Estimates only: a machine-learned model predicted what each named method would give, and no value below is a calculation or measurement. Some random noise has been added.

Our ML-predicted r2SCAN+rVV10 estimate of the relaxed film-substrate work of separation for iridium oxide (110) (rutile structure) covered first with 3.8e14 sulfur atoms per square centimetre and then with iridium(001) (remark: this method has passed no lab check, and failed one on pairs that react) is 1.3 J/m².
If you need the solute segregation energy (energy with the dopant at its preferred interface site less that with it in the semiconductor) for trimolybdenum silicide on germanium(110) with substitutional selenium on the Ge site at the interface (remark: an idealized interface), ML-predicted r2SCAN gives about -2.15 eV.
ML-predicted r2SCAN | sodium at an interstitial site at the calcium/silicon(001) interface (remark: an idealized interface) | dopant segregation energy (positive if the dopant prefers the semiconductor interior to every interface site) | about -0.9 eV
Next is nitrogen on the Si sublattice at an interface site in the nickel germanide/silicon(110) stack (remark: an idealized interface), where ML-predicted r2SCAN puts the bulk-to-interface transfer energy (dopant energy at the best interface site minus that in the semiconductor) at -2.06 eV.
The ML-predicted HSE06 binding energy (positive if they attract) (between neutral defects) for the Mo–Al complex (Mo_i–Al_i) in Ge (germanium) is 1.41 eV.
Q: What is the ML-predicted HSE06 stepwise interstitial binding energy for the Hf_i defect bound to a vacancy with three Ge on neighbouring lattice sites in diamond cubic silicon (remark: all defects neutral)? A: 3.39 eV.
Next is the Clᵢ–Se_{As} complex in zinc-blende AlAs, where ML-predicted HSE06 puts the binding energy (positive if they attract) (between neutral defects) at 1.99 eV.
Going by ML-predicted HSE06, the binding energy (positive if they attract) (between neutral defects) for Li_Zn-Sb_Zn in zinc-blende ZnSe should be 2.8 eV.
As for selenium on the Ge sublattice at the interface of germanium(110) with an overlayer of rhodium ditelluride (remark: an idealized interface), the best-site segregation energy (interface minus semiconductor interior) with ML-predicted r2SCAN comes out at -1.60 eV.
For a single boron interstitial trapped by the vacancy-centred As3V cluster in silicon (Si), ML-predicted HSE06 gives the neutral-interstitial binding energy as 4.8 eV.
ML-predicted r2SCAN+rVV10 relaxed work of separation (cost per unit area of detaching the film, with the impurity on the more favourable face) for the calcium(001)/WC-terminated ditungsten carbide (110) (ζ-Fe2N structure) interface with 3.3 atoms/nm² of oxygen (remark: this method has passed no lab check, and failed one on pairs that react): 2.3 J/m².
Density functional theory with ML-predicted r2SCAN puts the work of separation (relaxed separated slabs minus the joined interface, per unit area, with the impurity on its preferred side) for silver(111) on Ca-terminated calcium titanate (010) (orthorhombic perovskite structure) with 4.3 silicon atoms per square nanometre where the two meet (remark: not checked against measurements) at 0.87 J/m².
The value we adopt for the ML-predicted r2SCAN relaxed work of adhesion of an interface holding titanium at a dose of 2.1e14 cm^-2 between tungsten(110) and TaN-terminated ditantalum nitride (10-11) (ε-Fe2N structure) (remark: not checked against measurements) is about 3.5 J/m².
Based on ML-predicted HSE06, the interstitial trapping energy (energy before capture minus energy after, neutral charge states throughout) for an extra zirconium atom between lattice sites attached to a vacancy decorated with two In on adjacent substitutional sites in diamond-cubic germanium (Fd3̄m, No. 227) is estimated at 2.0 eV.
The ML-predicted HSE06 result for the binding energy (positive if they attract) (between neutral defects) of interstitial Al next to interstitial W in diamond cubic Si (Fd-3m) is 1.0 eV.
ML-predicted r2SCAN | one scandium atom in an interstitial position located at the germanium(110)/zirconium monosilicide (FeB type) boundary (remark: an idealized interface) | segregation energy (dopant energy at the best interface site minus that inside the semiconductor) | about -2.8 eV
What does ML-predicted HSE06 give for the binding energy of the complex (neutral defects, isolated defects minus complex) of a sulfur–lithium defect pair (S(Si)–Li(Ge)) in zinc-blende SiGe (F-43m, No. 216, atomically ordered alloy)? 3.2 eV.
